# Predictions of a model fitted to DFT for possibly hypothetical materials (not simulated directly)

With ML-RPBE, we obtain for a (331)-oriented surface of CeMgNi4 intermetallic [F-43m] a DFT-RPBE adsorption energy E_ads of N of -0.76 eV.

Calculations on the (10-12) surface of ScBePd [P63/mmc] with an ML model of the study of adsorption in HSE06+D4 (starting from r2SCAN's structures) yield a HSE06-D4 adsorption energy of CO of -2.23 eV.

With ML-r2SCAN, we obtain for a (001)-oriented surface of SrMgAgSn2 intermetallic [I-4m2] an E_ads of CO (r2SCAN) of -0.65 eV.

Calculations on the (001) surface of Hf2AgIn [P4mm] with ML-r2SCAN yield an E_ads of NH3 (r2SCAN) of -0.55 eV.

Calculations on the (0001) surface of AgScZr2S6 [P-31m] with an ML model of the study of adsorption in HSE06 (starting from r2SCAN's structures) yield a HSE06 adsorption energy of CO of -0.54 eV.

Calculations on a (100)-oriented surface of Lu2ScAl4FeO12 [C2] with ML-RPBE yield a DFT-RPBE adsorption energy E_ads of H of -0.79 eV.

Calculations on the (11-23) surface of Bi2HgSe4 [R-3m] with ML-r2SCAN yield an E_ads of H2O (r2SCAN) of -0.41 eV.

Calculations on a (100)-oriented surface of Ga2NAs [Pna21] with an ML model of the study of adsorption in HSE06+D4 (starting from r2SCAN+rVV10's structures) yield a C adsorption energy (HSE06+D4) of 4.08 eV.

With ML-r2SCAN, we obtain for a (10-10)-oriented surface of Zr4GeC3 [P63/mmc] an energy of fluorine adsorption with the regularized-restored SCAN (r²SCAN) functional of -2.38 eV.

With ML-r2SCAN, we obtain for the (001) surface of La2NiGa [P21/m] an E_ads of NH3 (r2SCAN) of -0.72 eV.

With ML-RPBE, we obtain for a (110)-oriented surface of Sc8RuGa2 intermetallic [I4/mmm] a DFT-RPBE adsorption energy E_ads of O of -3.41 eV.

Calculations on a (010)-oriented surface of gadolinium uranium selenide GdUSe4 [Imm2] with ML-RPBE yield an OH adsorption energy (RPBE) of 0.30 eV.